Surrogate-model predictions

Within estimated r2SCAN+rVV10, P-6m2 LiPd(10-10) on R-3m B6As(01-12) (remark: this method failed a lab check: work of separation) is found to have an ideal work of separation of 2.87 J/m².

a Mo(110) coating on Sc-terminated ScB₂(112̄1) was studied in estimated r2SCAN+rVV10 (remark: this method has passed no lab check, and failed one on pairs that react), where its ideal work of separation equals 2.81 J/m².

Within estimated r2SCAN+rVV10, a SnSe(100) [Pnma]/MgB₉N(0001) stack is found to have an ideal work of separation of 0.7 J/m².

Within estimated r2SCAN+rVV10, a Nb₃Au(111)/AuSn(0001) stack is found to have an ideal work of separation of 3.52 J/m².